# Learned estimates of DFT results for real and hypothetical materials

crystal, space group, functional, remark, estimated smallest same-k valence-to-conduction gap with SOC [eV]
BiBa₄Te₂Br, "I4/mmm, No. 139", ML-r²SCAN+rVV10, -, 0.50
In₃Tl₂Br₅, "C2/m, No. 12", ML-HSE06, -, 1.75
Sn₂Ti₅Hf₃O₂₀, "I4₁md, No. 109", ML-r2SCAN, -, 2.70
BaBe7Cr2Te11, P-1, ML-r²SCAN+rVV10, -, 0.52
SmCu2Sn2F15, P-1, ML-HSE06, 4f levels left out, 4.76
BiLiH₄, "I4₁/a, No. 88", ML-GW (G0W0@r²SCAN), -, 3.94
ZrCTeO5, Pbca, ML-HSE06, -, 4.39
KTlZn9Se6Cl8, I-4m2, ML-HSE06, -, 3.24
Na3Sr2PaO6, C2/m, ML-r2SCAN, -, 3.65
YAgS2, Ima2, ML-r2SCAN, -, 1.76
HgMgAs₃S₆, "P2₁/c, No. 14", ML-r2SCAN, -, 1.70
In2Al3As5, C2, ML-HSE06, -, 1.76
Ta₂TiUO₁₀, "Fddd, No. 70", ML-HSE06, -, 3.84
Mg3Mn2ZnSe6, P4bm, ML-HSE06, -, 2.83
K₄UO₁₀As₂, "C2, No. 5", ML-HSE06, -, 4.15
RbLi3Co4Br12, Pmc21, ML-r²SCAN+rVV10, -, 1.69
Ac₂LaNa₃O₆, "C2/m, No. 12", ML-HSE06, -, 4.72
AsOBr₄, "P2₁/c, No. 14", ML-HSE06, -, 2.46
Sr₃GeF₂, "Cmcm, No. 63", ML-GW (G0W0@r²SCAN), -, 1.52
BiNdF₆, "Amm2, No. 38", ML-HSE06, 4f levels left out, 5.90
HfSc₂MgO₆, "R3, No. 146", ML-HSE06, -, 6.40
SAs₂O₆, "R3, No. 146", ML-GW (G0W0@r²SCAN), -, 6.63
MnSb₂S₄, "Pnma, No. 62", ML-r2SCAN, -, 1.15
Zn₃CaK₄F₁₂, "Im3̄m, No. 229", ML-r2SCAN, -, 5.63
Sr₂NCl, "R3̄m, No. 166", ML-HSE06, -, 2.86
PbGe₂Br₆, "R3̄m, No. 166", ML-r²SCAN+rVV10, -, 2.28
IrRbCs₂F₆, "Fm3̄m, No. 225", ML-HSE06, -, 4.44
AcZrAgAs3O9, C2/m, ML-r2SCAN, -, 2.47
AlRb₂LiF₆, "Fm3̄m, No. 225", ML-HSE06, -, 9.07
RbSrAsS4, P21/m, ML-HSE06, -, 3.09
MoNbTe₃I, "Pmmn, No. 59", ML-r²SCAN+rVV10, -, 0.56
Li2ZnSiTe4, I-4, ML-HSE06, -, 2.44